A fitted model's guesses (not simulated directly):

Compound	Symmetry	Case	Theory	Remark	Result
amorphous Sb27As4Se69	-	-	ML-HSE06 hybrid DFT	a learned potential made the glass	predicted bandgap energy with band tails omitted 1.48 eV
Al2Fe2Os3Ru	I4/mmm	-	ML-DFT (PBEsol)	-	resistivity ρ at 300 K 31.6 μΩ-cm
BMg5Sc	Ima2	-	ML-r2SCAN meta-GGA	-	ħω_p 4.03 eV
Y8CAs3S3	R-3m	-	ML-r2SCAN+rVV10	-	ħω_p 3.06 eV
Zn2In2Sr3	Cmmm	-	ML-r2SCAN meta-GGA	-	ħω_p 4.23 eV
non-crystalline Ge24.7Si6.3Ti2.3O66.7	-	-	ML-r2SCAN with HSE06's shift	a learned potential made the glass; this method failed a lab check	predicted optical band gap (Tauc) 5.19 eV
Y2Co4NiGe3	P-4m2	-	ML-r2SCAN meta-GGA	-	ħω_p 2.47 eV
Ca4MgO5	I4	at T = 300 K	ML-r2SCAN meta-GGA	-	isotopically pure lattice thermal conductivity 9.1 W/m·K
TiHfC (100) surface	C2/m	-	ML-r2SCAN meta-GGA	-	WF 4.58 eV
BaSi on Ge(001)	-	-	ML-r2SCAN with HSE06 band edges	this method failed a lab check	n-type barrier height 0.47 eV
GaAs0.3125Sb0.6875/GaAs interface, (001) orientation, at the in-plane lattice constant of In0.75Al0.25P	-	-	ML-HSE06 + SOC	this method failed a lab check	hole barrier from the first layer into the second layer 0.62 eV
NiGa2S4 (10-12) surface	P-3m1	from the bulk band edges	ML-r2SCAN+rVV10	-	VBM depth below vacuum 5.47 eV